Estimated by a model fitted to DFT

* quartz-type GeO2, nearest-neighbour pair of one Be atom in an interstitial position and one Mg atom in place of a host Ge atom: estimated HSE06 energy released by the reaction Mg_Ge(-2) + Be_i(+2) → Mg_Ge–Be_i(0) 3.72 eV
* alpha-Al2O3 in R-3c, single Be atom replacing Al directly beside P occupying one O site: ML-HSE06 complex binding energy with E_F at mid-gap 0.26 eV
* beta-Si3N4 in P63/m, Mn substituting for Si in the first coordination shell of one Ag atom in place of a host Si atom: surrogate HSE06 binding energy (positive if they attract) (Ag_Si(-1) + Mn_Si(0) → Ag_Si–Mn_Si(-1)) 1.05 eV
* wurtzite ZnO in P63mc, Cu_Zn-La_Zn pair: estimated HSE06 binding energy of the +1 complex 0.16 eV
* monoclinic HfO2, Te substituting for O next to interstitial N: ML-HSE06 binding energy (positive if they attract) (Fermi level at mid-gap) 0.54 eV
* hafnon, HfSiO4, B on the Si sublattice immediately neighbouring one F atom in an interstitial position: ML-HSE06 fixed-charge binding energy (q = +1) 1.6 eV
* litharge-type SnO, nearest-neighbor pair of Ti substituting for Sn and Cl in place of one O atom: ML-HSE06 binding energy of the neutral pair 0.08 eV
* bixbyite In2O3 in Ia-3, Fe substituting for In and Ge on the In sublattice on neighbouring sites: estimated HSE06 binding energy for E_F pinned at mid-gap 0.02 eV
* Hf0.5Zr0.5O2 in hafnia's polar orthorhombic form, with Hf and Zr in alternate (001) planes, In_Hf-Si_Zr complex: ML-estimated HSE06 energy gain upon In_Hf(-1) + Si_Zr(+1) → In_Hf–Si_Zr(0) 0.44 eV
* InGaZnO4 in P2/m, interstitial In immediately neighbouring substitutional Ti on the In site, an ordered alloy: ML-predicted HSE06 binding energy (positive if they attract) (Fermi level at the valence band's top) -0.62 eV
* β-Ga2O3 in C2/m, complex of one Ge atom in place of a host Ga atom and the Ga_i defect at nearest-neighbour separation: ML-HSE06 pair binding energy at total charge 0 0.22 eV
* 4H-SiC, Ti_C substitutional defect directly beside substitutional Pt on the Si site: ML-HSE06 charge-conserving binding energy for Pt_Si(-1) + Ti_C(0) → Pt_Si–Ti_C(-1) 1.14 eV
* zinc-blende GaAs, V_Ga-Cl_i pair: ML-predicted HSE06 binding energy (positive if they attract) (v_Ga(-2) + Cl_i(+1) → v_Ga–Cl_i(-1)) 1.93 eV
* cuprite Cu2O, W on the Cu sublattice as a nearest neighbour of substitutional Na on the Cu site: estimated HSE06 binding energy with the Fermi level at mid-gap 0.19 eV
* α-quartz SiO2 in P3221, 1NN complex of Y on the Si sublattice with Y at a site normally held by Si: ML-HSE06 complex binding energy, Y_Si(-1) + Y_Si(-1) → Y_Si–Y_Si(-2) -0.83 eV
* diamond, Be on C's site next to Be on C's site: ML-estimated HSE06 charge-conserving binding energy for Be_C(-1) + Be_C(0) → Be_C–Be_C(-1) 3.39 eV
* C-type Sc2O3, Y at a Sc site next to a vacancy on the O site: surrogate HSE06 binding energy for Y_Sc(-2) + v_O(-1) → Y_Sc–v_O(-3) 0.3 eV
* monoclinic ZrO2, nearest-neighbor pair of interstitial N and Ge in place of one Zr atom: ML-HSE06 defect-pair binding energy for Ge_Zr(0) + N_i(-1) → Ge_Zr–N_i(-1) 0.8 eV
* diamond cubic Si in Fd-3m, nearest-neighbor pair of a Fe_i interstitial and substitutional Se on the Si sublattice: surrogate HSE06 binding energy when E_F lies at the valence band's top -0.38 eV
* wurtzite AlN, single Re atom replacing Al in the first coordination shell of substitutional Na on the Al site: ML-estimated HSE06 binding energy (positive if they attract) (Na_Al(0) + Re_Al(+2) → Na_Al–Re_Al(+2)) 1.27 eV
* wurtzite GaN, Ga atom at an interstitial site beside a Na_Ga substitution: ML-predicted HSE06 equilibrium binding energy at the valence band's top 3.14 eV
* alpha-BeO, Cl on O's site next to Mg on Be's site: ML-HSE06 energy released by the reaction Cl_O(+2) + Mg_Be(+1) → Cl_O–Mg_Be(+3) 0.26 eV
* anatase TiO2 in I41/amd, In at a site normally held by Ti and substitutional In on the Ti site side by side: estimated HSE06 binding energy at E_F = the host's own trapped hole's level 0.34 eV
* bulk hexagonal BN, substitutional Si on the B sublattice next to a C interstitial: ML-predicted HSE06 binding energy (positive if they attract) (between neutral defects) 1.78 eV
* rhombohedral LaAlO3, Y_Al-V_Al complex: ML-predicted HSE06 binding energy (Fermi level at the conduction band's bottom) 0.26 eV
* alpha-Ge, Ba at a site normally held by Ge with N substituting for Ge as its nearest neighbour: estimated HSE06 reaction energy gain for Ba_Ge(0) + N_Ge(-1) → Ba_Ge–N_Ge(-1) 2.38 eV
* zinc-blende ZnTe, Na_Zn-Zr_Zn complex: ML-predicted HSE06 energy lowering upon pairing, Na_Zn(-1) + Zr_Zn(+2) → Na_Zn–Zr_Zn(+1) 0.64 eV
* CuAu-type InGaAs2, Ni on Ga's site next to Sr on In's site, an ordered alloy: surrogate HSE06 complex binding energy, Ni_Ga(-1) + Sr_In(-1) + h⁺ → Ni_Ga–Sr_In(-1) -0.01 eV
* rock-salt MgO, complex of a Ti atom occupying a Mg site and Zn in place of one Mg atom: surrogate HSE06 E_B (neutral) 0.14 eV
* tetragonal SrTiO3 in I4/mcm, boron replacing a titanium atom next to a C_O substitution: estimated HSE06 binding energy (positive if they attract) (B_Ti(-1) + C_O(+4) → B_Ti–C_O(+3)) 2.17 eV
* zinc-blende AlAs in F-43m, Sb on the Al sublattice with the V_Al defect as its nearest neighbour: ML-predicted HSE06 pair binding energy (Sb_Al(+2) + v_Al(-1) → Sb_Al–v_Al(+1)) 1.12 eV
* zinc-blende GaSb, 1NN complex of N at a site normally held by Sb with Te at a site normally held by Sb: ML-predicted HSE06 binding energy with pair and constituents neutral 0.08 eV